# Properties predicted by machine learning for materials that may not exist (not simulated directly)

## InMg₂Ru₈Sr₃ [R3̄]
ML-r2SCAN meta-GGA results
13 component of the elastic stiffness tensor in Voigt notation: 60 GPa

## C₇KNNa₄O₂S₂ [P2₁/c]
ML-r2SCAN+rVV10 results
13 component of the elastic stiffness tensor in Voigt notation: 18 GPa

## Nd₃O₁₄P₄RbSe [P2₁]
ML-r2SCAN meta-GGA results
13 component of the elastic stiffness tensor in Voigt notation: 43 GPa

## Au₄Y₃ [I4/mmm]
ML-r2SCAN meta-GGA results
13 component of the elastic stiffness tensor in Voigt notation: 65 GPa

## BiHf₂Nb₃P₂Pd₃ [Cm]
ML-r2SCAN meta-GGA results
13 component of the elastic stiffness tensor in Voigt notation: 124 GPa

## Ag₂Ca₂In₁₅ [R3̄m]
ML-r2SCAN meta-GGA results
13 component of the elastic stiffness tensor in Voigt notation: 39 GPa

## Ir3Ga [I4/mcm]
ML-r2SCAN meta-GGA results
13 component of the elastic stiffness tensor in Voigt notation: 222 GPa

## LaCuTe2O7 [Ama2]
ML-r2SCAN meta-GGA results
13 component of the elastic stiffness tensor in Voigt notation: 61 GPa

## Al₃Cu₂Sc₃ [Cmcm]
ML-r2SCAN meta-GGA results
13 component of the elastic stiffness tensor in Voigt notation: 62 GPa

## PtTiZn₂ [P2/m]
ML-r2SCAN meta-GGA results
13 component of the elastic stiffness tensor in Voigt notation: 93 GPa

## Ca₂OTe [P4/nmm]
ML-r2SCAN+rVV10 results
13 component of the elastic stiffness tensor in Voigt notation: 23 GPa

## C₂RhU₂ [I4/mmm]
ML-r2SCAN meta-GGA results
13 component of the elastic stiffness tensor in Voigt notation: 113 GPa